# Learned estimates of DFT results for real and hypothetical materials (not simulated directly)

[ML-HSE06 + spin-orbit coupling] Ge/Al0.9375Ga0.0625As0.5625P0.4375 on AlAs(001) (remark: this method failed a lab check): ΔE_c (Al₀.₉₃₇₅Ga₀.₀₆₂₅As₀.₅₆₂₅P₀.₄₃₇₅ relative to Ge) = -0.2 eV